# A fitted model's guesses for known or invented materials (not calculations)

compound; space group; method; B0 [GPa]
Zr3PdTi2InRh2; Amm2; ML-r2SCAN meta-GGA; 148
RuTiMgGa; P4mm; ML-r2SCAN meta-GGA; 116
SmNi2B2; Fddd; ML-r2SCAN meta-GGA; 173
FeGe3Te4; R-3m; ML-r2SCAN+rVV10; 46.0
CuCrTiO4; Cm; ML-r2SCAN+U; 153
Th2ZnCu8Bi; P-4m2; ML-r2SCAN meta-GGA; 115
MgTaFe10Ge2O22; Cm; ML-r2SCAN meta-GGA; 179
La4Pd3In; Pmm2; ML-r2SCAN meta-GGA; 62
Ti2TcSi6; C222; ML-r2SCAN meta-GGA; 174
Bi5Cu2O12; C2/m; ML-r2SCAN meta-GGA; 124
NaBaAsO4; P63; ML-r2SCAN meta-GGA; 56
Mg4Al4Sb3NTe4; Pm; ML-r2SCAN+rVV10; 50.2
TaNbAg8BPt4; Pmmm; ML-r2SCAN meta-GGA; 154
LaScAu2Ga2; P-3m1; ML-r2SCAN meta-GGA; 95
Ba4OSe3; Pmm2; ML-r2SCAN+rVV10; 39.6
Sc2Ta3Hg2C4; P-3m1; ML-r2SCAN meta-GGA; 159
Co2Mn3O8; P4_332; ML-r2SCAN+U; 151
AgAu3S2; Cm; ML-r2SCAN+rVV10; 39.6
TlSb2; P6/mmm; ML-DFT (PBEsol); 45.4
MnCo3Ge2; P6_3/mmc; ML-r2SCAN meta-GGA; 153
Dy(CN2)F; Cmcm; ML-r2SCAN+rVV10; 126
Zr6Si11; P31m; ML-r2SCAN meta-GGA; 130
Li2Mg3SnP4; P-1; ML-DFT (PBEsol); 48.0
TaO (tantalum monoxide); P2/c; ML-r2SCAN+U; 248